{"compound": "Ba2Zn(BO3)2", "space_group": "R-3m, No. 166", "system": "Zn-site Cr", "method": "ML-DD-RSH-CAM", "remark": "further charges may be stable", "(0/-1) CTL above the VBM [eV]": 6.4}